Estimates for ideal, clean interfaces

## Si-ended Mo3Si(110) (A15 type)–Ba(110) interface
surrogate r2SCAN+rVV10 results
remark: this method has passed no lab check, and failed one on pairs that react
work of separation W_sep: 2.11 J/m^2

## Be(0001) deposited on TaN(10-11) (P-6m2)
surrogate r2SCAN+rVV10 results
work of separation W_sep: 4.04 J/m^2